Machine-learning estimates, not calculations

Formula & Symmetry & Case & Method & Remark & Result \\
\hline
α-quartz silica & P3₂21 & complex formed by an Al substitutional on Si and Fe in an interstitial position & surrogate HSE06 & shallow levels aren't counted & (0/+) level relative to the valence band maximum 2.97 eV \\
diamond cubic Si & Fd-3m & Se on Si's site next to interstitial K & ML-estimated HSE06 & shallow levels aren't counted & (2+/3+) level relative to the valence band maximum 0.01 eV \\
AlN (aluminum nitride) & - & complex formed by a Be substitutional on Al and C in an interstitial position & ML-estimated HSE06 & shallow levels aren't counted & (+/3+) level relative to the valence band maximum 1.43 eV \\
zircon-type hafnium silicate & - & complex formed by a F substitutional on O and a Sn substitutional on Si & ML-estimated HSE06 & shallow levels aren't counted & (-/+) level relative to the valence band maximum 4.58 eV \\
4H-SiC & P63mc & Bi on C's site next to Si on C's site & ML-HSE06 & shallow levels aren't counted & (2+/3+) level relative to the valence band maximum 0.14 eV \\
monoclinic zirconium dioxide & - & complex formed by an As substitutional on O and a Sr substitutional on Zr & ML-predicted HSE06 & shallow levels aren't counted & (+/3+) level relative to the valence band maximum 2.28 eV \\
CuAu-I ordered InGaAs₂ & - & complex formed by an I substitutional on As and a Te substitutional on As, an ordered alloy & ML-predicted HSE06 & shallow levels aren't counted & (+/3+) level relative to the valence band maximum 0.61 eV \\
monoclinic hafnia & - & complex formed by a La substitutional on Hf and a Se substitutional on O & estimated HSE06 & shallow levels aren't counted & (+/3+) level relative to the valence band maximum 1.38 eV \\
alpha-aluminum oxide & R3̄c & complex formed by a Be substitutional on Al and an Al monovacancy & estimated HSE06 & shallow levels aren't counted & (+/2+) level relative to the valence band maximum 0.7 eV \\
bixbyite indium(III) oxide & - & complex formed by a Sb substitutional on In and Mn in an interstitial position & ML-estimated HSE06 & shallow levels aren't counted & (+/2+) level relative to the valence band maximum 2.58 eV \\
InP (indium phosphide) & - & complex formed by a Ge substitutional on In and an In-on-P antisite & ML-predicted HSE06 & shallow levels aren't counted & (0/+) level relative to the valence band maximum 0.6 eV \\
monoclinic gallium(III) oxide & - & complex formed by a C substitutional on Ga and a S substitutional on O & ML-HSE06 & shallow levels aren't counted & (3+/5+) level relative to the valence band maximum 1.14 eV \\